Machine-learning estimates, not calculations

cubic InSb(110) with a monoclinic Nb$_{6}$C$_{5}$(110) overlayer
functional: ML-predicted r²SCAN+rVV10
remark: this method failed a lab check: work of separation
ideal work of separation (W$_{sep}$): 1.8 J m-2

tetragonal CuBSe$_{2}$(110) with an orthorhombic CaPtO$_{3}$(010) overlayer
functional: ML-predicted r²SCAN+rVV10
ideal work of separation (W$_{sep}$): 1 J m-2

Cu(001) on top of ZrSi(210)
functional: ML-predicted r²SCAN+rVV10
remark: this method has passed no lab check, and failed one on pairs that react
separation work: 3 J m-2

Pm-3m YZn(111) on F-43m BN(111)B
functional: ML-predicted r²SCAN+rVV10
remark: this method failed a lab check: work of separation
ideal work of separation (W$_{sep}$): 3.7 J m-2